Estimates, from a fitted model

Just to confirm, the room-temperature ML-estimated transverse acoustic velocity of CsHf3NbTeS12 is 1.7 km s⁻¹.

Short answer: ML-estimated thermal conductivity of Nb2Tl4Te11 is 0.324 W m⁻¹ K⁻¹.

What's the ML-estimated energy gap of Sr(HO)2? It's 6.18 electron volts.

# ML-estimated highest Raman-active frequency of rubidium tetrathioarsenate (Rb3AsS4): 480 cm-1

Properties of BeGeAs2
ML-estimated total thermal conductivity: 35.0 W/(m K)

Yes — the room-temperature ML-estimated thermal conductivity of SrGeS3 is 0.029 W/(cm K).

Cr2CuN possesses an ML-estimated transverse sound velocity of 3.93 km/s.

The ML-estimated lattice constant a characteristic of Lu2Al4Ge2Ni (No. 139) is 3.846 Å.

Panel (b): Sm2SrGa2O7, room-temperature ML-estimated Young modulus 150 GPa.

InAs0.45P0.55; ML-estimated E_g; 0.89 electronvolts

Caption: Mn2Lu5La3O16 unit cell. ML-estimated coefficient of linear thermal expansion: 10.3 10⁻⁶/K.

Likewise, Cs5Al3Se7 possesses an ML-estimated fundamental band gap of 3.09 electron-volts.